At the ML-r2SCAN+rVV10 with HSE06 band edges level, an As vacancy in K₄NaLiAl₂As₄ (space group P2₁/c) (remark: further charges may be stable) shows a transition level above valence band (+1/0) of 1.5 eV. At the ML-HSE06 level, an As-for-O substitution in calcium molybdenum oxide (space group C2/m) (remark: further charges may be stable) shows a transition level above valence band (+1/0) of 2.9 eV.